{"compound": "CaYPd₄Ti₂", "space_group": "P6̄m2, #187", "method": "ML-r²SCAN", "highest plasma frequency ω_p in any direction [eV]": 4.15}
{"compound": "V₅RhPd₂", "space_group": "Cmcm, #63", "method": "ML-r²SCAN", "highest plasma frequency ω_p in any direction [eV]": 3.17}
{"compound": "Y₂Fe₁₇C₂", "space_group": "P1, #1", "method": "ML-r²SCAN", "highest plasma frequency ω_p in any direction [eV]": 2.34}
{"compound": "Sr₃LaY₂In₆", "space_group": "C2/m, #12", "method": "ML-r2SCAN+rVV10", "highest plasma frequency ω_p in any direction [eV]": 3.71}